Estimates, from a fitted model

ML-estimated tensile modulus [GPa]:
MnAlZn₀.₈Cu₁.₂ is 140
YNb₀.₂Ta₀.₈O₄ is 190
B₂.₄₃Ni₂Sn₀.₅₇ is 250
ordered Ca₀.₆Ba₀.₄O is 140
Ni₀.₄₇Cu₀.₅₃ is 170
Ba₃Ti₂S₇ is 62
Nb0.23V0.77C is 470
MgZr₂S₅ is 80
Ti₀.₅₃V₀.₄₇C is 480
FeZn is 140
P₂Se₀.₅₃O₂.₄₇ (P2₁/c) is 26
Zr₂Ni₂Ge₃ is 210
TmGaGe is 120
Ti₀.₈₅W₀.₁₅C is 490
Al₀.₉₁₈Fe₀.₈₃₄Ni₀.₁₄₆O₀.₁₀₂ is 210
Mo₀.₂₉Zr₀.₇₁B₂ is 518
SrTiOsSO8 is 100
La₂SnO is 78
Hf₀.₁₅Ti₀.₈₅N₀.₉₈ is 450
Al0.8Fe5.57Rh0.75W0.88 is 230
Sr3ZnTi2O9 is 190
Ba₀.₄₂Ni₄Sb₁₀.₆Sn₁.₄ is 110
Mo₅As₃ is 240
Ba₈P₄I₉N₇ is 33